Machine-learning estimates, not calculations

Within ML-predicted r2SCAN+rVV10, P63/mmc Be(0001) on R-3c Al2O3(0001) (remark: this method failed a lab check: work of separation) is found to have a work of separation per unit area of 0.87 J/m2. rutile-type CoF₂ (110) on top of trigonal SnSe₂ (0001) was studied in ML-predicted r2SCAN+rVV10, where its work of separation per unit area equals 0.26 J/m2. Pm-3m TmMg(100) on I4/mmm Na2HgO2(001) was studied in ML-predicted r2SCAN+rVV10 (remark: this method failed a lab check: work of separation), where its work of separation per unit area equals 1.96 J/m2. Within ML-predicted r2SCAN+rVV10, orthorhombic YGe₃ (001) on top of orthorhombic Pd₃Te₂ (021) is found to have a work of separation per unit area of 2.29 J/m2. rhombohedral Ba₃As₂O₈ (0001) on top of cubic Ba₂MgWO₆ (111) was studied in ML-predicted r2SCAN+rVV10, where its work of separation per unit area equals 1.62 J/m2. Within ML-predicted r2SCAN+rVV10, oP₁₀-CrB₄ (101) on top of spinel MgSc₂S₄ (100) (remark: this method failed a lab check: work of separation) is found to have a work of separation per unit area of 1.3 J/m2. cubic TiN (100) on top of cubic BaMoO₃ (100) was studied in ML-predicted r2SCAN+rVV10, where its work of separation per unit area equals 1.92 J/m2. body-centered cubic Nb (100) on top of monoclinic CoGe (100) was studied in ML-predicted r2SCAN+rVV10, where its work of separation per unit area equals 3.9 J/m2. F-43m AlP(100) on Fm-3m Li2Te(111) was studied in ML-predicted r2SCAN+rVV10, where its work of separation per unit area equals 0.91 J/m2. monoclinic MoO₂ (100) on top of cubic MgAl₂O₄ (111) was studied in ML-predicted r2SCAN+rVV10 (remark: this method failed a lab check: work of separation), where its work of separation per unit area equals 1.98 J/m2. Within ML-predicted r2SCAN+rVV10, cubic Li₂S (111) on top of trigonal CaZn₂P₂ (0001) is found to have a work of separation per unit area of 1.11 J/m2. Within ML-predicted r2SCAN+rVV10, Ti (0001) in contact with LaB₆ (111) (remark: this method has passed no lab check, and failed one on pairs that react) is found to have an interface separation energy of 3.51 J/m2. hexagonal VP (10-10) on top of orthorhombic YSi (010) was studied in ML-predicted r2SCAN+rVV10, where its work of separation per unit area equals 2 J/m2. Within ML-predicted r2SCAN+rVV10, CuZn(110) on TiSi2(010) (C49 structure) (remark: this method has passed no lab check, and failed one on pairs that react) is found to have an interface separation energy of 3.25 J/m2. tetragonal TiGa₃ (112) on top of PbFCl-type LaSF (101) was studied in ML-predicted r2SCAN+rVV10 (remark: this method failed a lab check: work of separation), where its work of separation per unit area equals 0.95 J/m2. Within ML-predicted r2SCAN+rVV10, orthorhombic Sr₂Sn (100) on top of vacancy-ordered double perovskite Cs₂ZrCl₆ (100) is found to have a work of separation per unit area of 0.27 J/m2.